Compound, Symmetry, Case, Functional, E_form [eV]
Al5BN4, "P3m1, trigonal", "neutral N monovacancy, N-rich", ML-r²SCAN, 4.46
Cs2Ag2ThS4, C2/m, "neutral Ag vacancy, Ag-rich", ML-r²SCAN, 1.02
Fe3In, "Pm-3m, cubic", "neutral In monovacancy, In-rich", ML-r²SCAN, 2.01
Ra2YbTaO6, Fm-3m, "neutral O vacancy, O-rich", ML-r²SCAN, 5.55